Task: estimate the ML-DFT (r2SCAN) result for Bi1 S2 Y3 in P-3m1.
Answer: predicted Eg 0.00 eV

Q: What does ML-r2SCAN+rVV10, quasi-harmonic to first order give for InAlBiAs in I212121?
A: The r²SCAN orientation-averaged coefficient of linear thermal expansion at 300 K is 5.5 ×10⁻⁶ K⁻¹.

Task: estimate the ML-DFT (r2SCAN) result for Cd3Ni on amorphous ZrO2 (remark: a learned potential made the glass).
Answer: unrelaxed W_sep 0.56 J/m²

Q: What does ML-DFT (r2SCAN) give for amorphous Hf75Ta13Si12 oxide (remark: a learned potential made the glass)?
A: The static k value is 16.6.